Estimates, from a fitted model

# ML-estimated volume per atom [Å^3]; ML-estimated volume modulus [gigapascals]; ML-estimated Young modulus [GPa]
CrS4Tm2 is 21.5, 75, 90
AsC3O7 is 14.66, 11, 17
BiGaY is 25.5, 60, 80
HTaO3 (R-3c) is 9.75, 160, 250
PAuBrF3 is 20.1, 12, 15
Ge2LiS6Sc is 21.6, 35, 49
CdH7C4SN3I6 is 21.0, 10, 13
EuO3P is 14.89, 72, 90
PH6B3Se2Ge4 is 16.16, 19, 28
AgCl4InO12 is 15.42, 20, 27
CaH8Sn4Te is 18.40, 17, 26
P6ReY2 is 17.22, 130, 200
Gd4Pt13Si9 is 16.47, 180, 160
Cl6Cs3Tl is 34.7, 12, 13
AlBi2Cl4FTe2 is 28.1, 26, 27
BaBe2F2O6Tl2Zn is 12.65, 100, 110
Hf4S22Yb11 (C2/m) is 22.1, 71, 90
Nd2Pd12P7 is 15.58, 150, 120
NaH6C4BrO6 is 11.06, 16, 22
CrH5C2Cl is 10.88, 17, 24
O2RbY is 16.95, 90, 140
Sr5Si2CO11 (P21/c) is 14.35, 80, 100
Sr2SiPt2Cl12 is 26.0, 23, 24
Cl14H2Sb2Sr is 27.4, 10, 13
BeH4C5S5N2 is 14.84, 11, 16
B4ErNi4 is 10.03, 210, 250
Lu2Si3N6 is 11.79, 190, 290
Zr3As4 is 19.24, 120, 150
TlCo0.75B0.25Se2 (No. 166) is 23.9, 34, 34
Ce2O13S2Si2 is 12.51, 90, 130
AuCK5O3Se3 is 25.4, 20, 25
KHTe0.4Se0.6OF4 is 14.93, 18, 23